Properties predicted by machine learning for materials that may not exist.

[ML-HSE06 + SOC] AlGaP (Al content 68.75%)/InAlAs (In content 25%) heterojunction grown on GaAs0.3125P0.6875(001) (remark: this method failed a lab check): conduction band lineup (In0.25Al0.75As measured from Al0.6875Ga0.3125P) = 0.0 eV
[ML-DFT-r2SCAN] Y3Cu3P6W2Au3 [P-4m2]: B0 = 130 GPa
[ML-r²SCAN with hybrid band edges] amorphous P0.6Al0.4O2.1 on monolayer WS2 (remark: a learned potential made the glass; this method failed a lab check): conduction band lineup (P0.6Al0.4O2.1 measured from WS2) = 2.5 eV
[ML-DFT-r2SCAN] Ba2Cr3AlSn4 [P-4m2]: ħω_p = 2.5 eV
[ML-HSE06 + SOC] Al0.125Ga0.875As0.8125Sb0.1875/Al0.6875Ga0.3125As0.75Sb0.25 on In0.375Al0.625As(001) (remark: this method failed a lab check): conduction band lineup (Al0.6875Ga0.3125As0.75Sb0.25 measured from Al0.125Ga0.875As0.8125Sb0.1875) = 0.4 eV
[ML-r²SCAN+rVV10] Ag–Al–Te–Se glass (40 at.% Ag, 27 at.% Al, 19 at.% Te and 14 at.% Se) (remark: a learned potential made the glass): ρ = 6.1 g/cm3
[ML-DFT-r2SCAN] a-ZrO2–MoY interface (remark: a learned potential made the glass; this method failed a lab check): effective workfunction Φ_eff = 3.6 eV
[ML-HSE06 with spin-orbit coupling where it matters, over all directions] Sc2Bi2As8O17 [P-1]: CBM effective mass = 1.4 m0